ML estimates for materials that may not exist:

cubic PtSn₂(110) deposited on tetragonal K₂HgO₂(001)
functional: ML-r2SCAN+rVV10 with HSE06 band edges
remark: this method failed a lab check
n-type Schottky barrier height: 2.57 eV

R-3m Ti5Al2C3(0001) on Fd-3m C(100), fit 3
functional: ML-r2SCAN+rVV10 with HSE06 band edges
remark: this method failed a lab check
n-type Schottky barrier height: 4.22 eV

W(100) (Pm3̄n) deposited on rhombohedral Ba₃P₂O₈(011̄5)
functional: ML-r2SCAN+rVV10 with HSE06 band edges
remark: this method failed a lab check
n-type Schottky barrier height: 2.50 eV

Im-3m Ra(110) on R-3m Ca2AsI(10-11)
functional: ML-r2SCAN+rVV10 with HSE06 band edges
remark: this method failed a lab check
n-type Schottky barrier height: 0.29 eV

cubic PtAl(100) deposited on hexagonal Sr₃GaN₃(0001)
functional: ML-r2SCAN+rVV10 with HSE06 band edges
remark: this method failed a lab check
n-type Schottky barrier height: -0.28 eV

hexagonal Ti₅Si₃(101̄0) deposited on cubic CdSe(110)
functional: ML-r2SCAN+rVV10 with HSE06 band edges
remark: this method failed a lab check
n-type Schottky barrier height: -0.32 eV

hexagonal WB₂(0001) deposited on rhombohedral B₆O(011̄2), fit 2
functional: ML-r2SCAN+rVV10 with HSE06 band edges
remark: this method failed a lab check
n-type Schottky barrier height: 1.18 eV

W(100) (Pm3̄n) deposited on rhombohedral Bi₂Te₂S(0001)
functional: ML-r2SCAN+rVV10 with HSE06 band edges
remark: this method failed a lab check
n-type Schottky barrier height: -0.56 eV

cubic Cu(111) deposited on rhombohedral GaF₃(0001)
functional: ML-r2SCAN+rVV10 with HSE06 band edges
remark: this method failed a lab check
n-type Schottky barrier height: 2.26 eV

orthorhombic Cu₂SnTe₃(010) deposited on cubic NaBr(100), fit 2
functional: ML-r2SCAN+rVV10 with HSE06 band edges
remark: this method failed a lab check
n-type Schottky barrier height: 2.98 eV

cubic HoTe(100) deposited on orthorhombic BaGeO₃(001)
functional: ML-r2SCAN+rVV10 with HSE06 band edges
remark: this method failed a lab check; 4f levels left out
n-type Schottky barrier height: 0.20 eV

cubic TiW(100) [bcc (100)] deposited on hexagonal AgAlO₂(112̄0)
functional: ML-r2SCAN+rVV10 with HSE06 band edges
remark: this method failed a lab check
n-type Schottky barrier height: 0.66 eV